Properties predicted by machine learning for materials that may not exist:

[ML-DFT-r2SCAN] Sc2PtGe4 (Cmcm): minimum unscreened plasma energy over polarizations = 2.52 eV
[ML-DFT-r2SCAN] Mg3Cu2Ga (Fd-3m): mean atomic volume = 16.5 Å³/atom
[ML-DFT-r2SCAN] Bi2GeO5(11-1) surface (C2/c): estimated surface band gap = 3.06 eV
[ML-DFT-r2SCAN] YPd2Ir2Zn (Imm2): small-sphere absorption in water over the 400–700 nm range = 14.6 μm²/μm³
[ML-DFT-r2SCAN] Sc2Ni2Au (Cmmm): (ρλ)_max (worst transport axis) = 14.2 ×10⁻¹⁶ Ω m²
[ML-DFT-r2SCAN] Sc2Mn3Ru (R-3m): crystal binding energy relative to isolated atoms = 4.28 eV per atom
[ML-r²SCAN+rVV10 and r²SCAN] Cd(OH)Br (P6_3mc): maximum longitudinal g coefficient = 247 mV m/N
[ML-r²SCAN+U] BaCr2TiO6 (Cmcm), 300 K: median lifetime of the phonons responsible for heat conduction = 11.4 ps
[ML-DFT-r2SCAN] Ti6AgSb2 (P-62m): ħω_p (intraband, unscreened) = 2.32 eV
[ML-DFT-r2SCAN] Cu4RuAl8 (I4/mmm): interband ε_2 at 1 eV = 41.1
[ML-DFT-r2SCAN] Rh5PtGa2 (Pbam): electronic density of states at the Fermi level N(E_F) = 0.77 per eV per atom
[ML-DFT-r2SCAN] CaNiSn3 (I4mm): lowest plasmon energy = 13.2 eV
[ML-DFT-r2SCAN] Ti2Ta4W3 (P-3m1): interband ε_2 at 1.25 eV = 23.9
[ML-r²SCAN+rVV10] RbZnAuS2 (Cmme): elastic constant C11 = 60 GPa
[ML-DFT-r2SCAN] Y16B8S7I (I4/mmm): elastic constant C33 = 155 GPa
[ML-r²SCAN+U] Y2CuMnO6 (C2/m): heat of formation with spin-orbit effects included = -2.75 eV per atom
[ML-DFT-r2SCAN] ordered Sr0.5Ca0.5Si (Pmc2_1): (ρλ)_max (worst transport axis) = 75 ×10⁻¹⁶ Ω m²
[ML-DFT-r2SCAN] Ca8Zr8IrRh7 (P4/nmm): elastic constant C44 = 17.8 GPa
[ML-r²SCAN+rVV10] MnGaP4 (P2/m): spin polarization at the Fermi level = -25 %
[ML-r²SCAN with HSE06 band edges] Cr3Ga/Ge(110) interface (remark: this method failed a lab check): Schottky barrier Φ_p = 0.13 eV
[ML-DFT-r2SCAN] Sc4AlInCu3 (P-6m2): interband ε_2 at 0.5 eV = 60
[ML-DFT-r2SCAN] BaSrCa6Cu10 (Immm): density of states at the Fermi level = 0.523 per eV per atom
[ML-DFT-r2SCAN] MoPt2Al (P4/mmm): K/G = 2.07
[ML-DFT-r2SCAN] La20Cu2Ni10Pt3 (Cc): resistivity–mean free path product (ρλ) = 38.2 ×10⁻¹⁶ Ω m²
[ML-DFT-r2SCAN] ZnIn5Ga4 (C2/m): L* = 95.3
[ML-r²SCAN+rVV10] B28H34N4 (P-1): energy separation between the two highest valence bands = 0.015 eV
[ML-DFT-r2SCAN] AlGeS (R-3m): highest LO phonon frequency at Γ = 464 cm-1
[ML-r²SCAN+rVV10] BiTeS (R3m): interband ε_2 at 3 eV = 18.2
[ML-DFT-r2SCAN] Ni2Pd2SnP (P4mm): DOS(E_F) (with SOC) = 0.436 per eV per atom
[ML-DFT-r2SCAN] Ba2MnZn3Ge4 (P-4m2) (remark: probably metallic, and in good metals electrons carry most of the heat): minimum lattice thermal conductivity = 0.649 W/m-K
[ML-r²SCAN shifted to the HSE06 gap] MgBaTi2O6 (C2/c): Abbe number = 34.3
[ML-DFT-r2SCAN] AgInGaAs (Pmm2): −ε_1/ε_2 at 633 nm = 0.17